Properties predicted by machine learning for real and hypothetical materials (not simulated directly)

At the ML-r2SCAN+rVV10 level, fcc Pd(111)/trigonal CaMg$_2$Sb$_2$(0001) (remark: this method failed a lab check) shows a work of separation of 2.27 J/m².
According to ML-r2SCAN on a learned potential's paths, strontium interstitial migration in MnLaSrSbO$_6$ in Pc, no. 7 (ion charge: 2, path: the easiest) has a migration barrier of 0.89 eV.